Output of a DFT surrogate for materials that may not exist:

W₁₂RhAl₇O₄₈ [P1] by ML-DFT (r2SCAN) => predicted gap slope with log volume -0.5 eV
TlPF₆ [R-3] by ML-DFT (r2SCAN) => predicted gap slope with log volume 0.7 eV
ordered K₁.₅Na₀.₅OsO₄ [P-3m1] by ML-DFT (r2SCAN) => predicted gap slope with log volume 0.4 eV
CrO₂F₂ [Cmcm] by ML-r2SCAN+rVV10 => predicted gap slope with log volume 1.0 eV
RbH2Br3O9 [P1] by ML-DFT (r2SCAN) => predicted gap slope with log volume 0.7 eV
TiAl₂CaO₆ [R-3] by ML-DFT (r2SCAN) => predicted gap slope with log volume -1.8 eV
Li2La2Ti5Te13Se [R-3] by ML-r2SCAN+rVV10 => predicted gap slope with log volume 1.0 eV
Ni4GeVO8 [I-4m2] by ML-DFT (r2SCAN) => predicted gap slope with log volume 0.5 eV
NaSiS₂ [P2/m] by ML-DFT (r2SCAN) => predicted gap slope with log volume 0.7 eV
La₄Ra₃BaB₂₀O₄₀ [P-1] by ML-r2SCAN+U => predicted gap slope with log volume -5.7 eV
ReH7CuN9 [C2/c] by ML-r2SCAN+rVV10 => predicted gap slope with log volume 0.8 eV
ordered Mg₀.₂₅Cd₀.₂₅Zn₀.₅S [I-42m] by ML-r2SCAN+rVV10 => predicted gap slope with log volume -3.8 eV